Q: What does ML-HSE06 give for MgNbIrZn [F-43m, #216]?
A: The electronic polarisability is 13 Å³ per formula unit.

Q: What does ML-r2SCAN give for WNi5P2 [Pmm2]?
A: The size of the spin polarisation at Fermi level is 3 %.